A fitted model's guesses for materials that may not exist.

According to ML-r²SCAN+rVV10, PbP2N4 (Pna2_1) has a bulk modulus B of 111 GPa.

At the ML-r²SCAN+rVV10 level, Ca10H10N4O3 (C2) shows a hole mass of 6.7 m₀.

According to ML-HSE06 with spin–orbit coupling, Al0.5Ga0.5As0.5P0.5/In0.375Ga0.625P, pseudomorphic on GaAs(001) (remark: this method failed a lab check) has a band offset VBM(Al0.5Ga0.5As0.5P0.5) − VBM(In0.375Ga0.625P) of 0.00 eV.

At the ML-r²SCAN level, Ca2NbN3 (Imm2) shows an electronic dielectric permittivity εel (r2SCAN meta-GGA) of 5.69.

At the ML-r²SCAN level, a neutral O vacancy in Ca5Al2Si3O14 (P1) (O-rich) shows an energy of formation of 5.81 eV.

According to ML-r²SCAN+rVV10, HgCdTe2 (I-42d) has a lattice contribution to the thermal conductivity at room temperature (directional average, single isotope per element, r2SCAN + BTE) of 0.68 W/mK.

At the ML-r²SCAN level, amorphous Si28.2La5.5Al5.5O36.5N24.3 (remark: a learned potential made the glass) shows a predicted band gap (tail states included) of 3.25 eV.

At the ML-HSE06 with spin–orbit coupling level, Hg0.375Cd0.625Se/Al0.25Ga0.75Sb, pseudomorphic on InAs(001) (remark: this method failed a lab check) shows a band offset CBM(Al0.25Ga0.75Sb) − CBM(Hg0.375Cd0.625Se) of 1.24 eV.

According to ML-r²SCAN+rVV10 with HSE06 band edges, TlInS2(10-10) [P6_3/mmc] on a BaSnO3(110) [Pm-3m] substrate, lattice match 2 has a band offset VBM(TlInS2) − VBM(BaSnO3) of 2.49 eV.

According to ML-r²SCAN, In2Mo3O12 (C2/c) has a predicted E_gap of 3.68 eV.

According to ML-r²SCAN, the (112) surface of GaSiAsO5 (P4/nbm) has an ionization energy of 6.91 eV.

According to ML-r²SCAN, Mo2Co3Rh3 (P-6m2) has a plasma energy ħω_p of 3.06 eV.

At the ML-r²SCAN+rVV10 level, Ge2MgZn2 (C2/m) shows a G-modulus of 26.6 GPa.

At the ML-r²SCAN level, YNb3O6 (P6_322) shows a bulk modulus B of 175 GPa.

At the ML model of a dielectric-dependent hybrid with spin–orbit coupling level, Ca0.5Pb0.5Zr0.5Hf0.5O3/BiSc0.25In0.75O3, pseudomorphic on Ca0.5Pb0.5Zr0.5Hf0.5O3(001) (remark: this method failed a lab check) shows a band offset CBM(BiSc0.25In0.75O3) − CBM(Ca0.5Pb0.5Zr0.5Hf0.5O3) of -1.02 eV.

According to ML-r²SCAN+rVV10 with HSE06 band edges, CaSe(100) [Fm-3m] covered by AlB2(10-12) [P6/mmm] (remark: this method failed a lab check) has an electron barrier height of 1.17 eV.

At the ML model of a learned potential level, amorphous Ge26Sb13S15Se46 shows a ρ of 4.31 g/cc.

At the ML-r²SCAN level, the Sr2MgSnO5 (021) surface (Cmc2_1) shows an ionization energy of 4.62 eV.

At the ML-r²SCAN level, SiLaNiRh (Amm2) shows a plasma energy ħω_p of 3.40 eV.

According to ML-r²SCAN, a dilute P solute in Ru (Fm-3m) has an E_sol relative to the pure solute element of 0.07 eV.

According to ML-r²SCAN, a Sr3Sn electrode on amorphous Al2O3 (remark: a learned potential made the glass; this method failed a lab check) has a metal gate effective work function of 3.20 eV.

According to ML-r²SCAN+U and HSE06, Mn3CdCo5O15 (C2/c) has a high-frequency dielectric constant of 6.57.

At the ML-r²SCAN level, amorphous Ta-Hf-O (cation ratio Ta:Hf = 66:34) (remark: a learned potential made the glass) shows a static dielectric constant of 18.3.

According to ML-r²SCAN, MgB12 (Fm-3m) has a predicted E_gap of 0.04 eV.

At the ML-r²SCAN+rVV10 level, monolayer SnO/Ca2N shows a rigid work of separation of 1.30 J/m^2.

According to ML-r²SCAN+rVV10, amorphous Al-Ti-Si-O (cation ratio Al:Ti:Si = 59:35:6) (remark: a learned potential made the glass) has a modulus of elasticity in tension of 140 GPa.

According to ML-r²SCAN, amorphous La28.2Si9Ta2O52.4N8.5 (remark: a learned potential made the glass) has a predicted band gap (tail states included) of 3.32 eV.

At the ML-r²SCAN+rVV10 level, amorphous Te-doped In2O3 (20 cation % Te) (remark: a learned potential made the glass) shows a modulus of elasticity in tension of 91 GPa.

At the ML-r²SCAN level, ZrRhAu2 (I4/mmm) shows a G-modulus of 64 GPa.

At the ML-r²SCAN level, amorphous Sb67Mg33 oxynitride with 5% N (remark: a learned potential made the glass) shows a predicted band gap (tail states included) of 2.51 eV.

At the ML-r²SCAN level, ScZrMnB6 (Pbam) shows a predicted E_gap of 0.00 eV.

At the ML-r²SCAN with HSE06's shift level, amorphous indium-silicon-tellurium (12 at.% In, 8 at.% Si and 80 at.% Te) (remark: a learned potential made the glass; this method failed a lab check) shows a predicted optical band gap (Tauc) of 0.74 eV.